Estimated by a model fitted to DFT

Q: What does estimated HSE06 give for the In_Ge-Be_i pair in germanium (remark: shallow levels aren't counted)?
A: The position of the +1/-1 level above the VBM is 0.69 eV.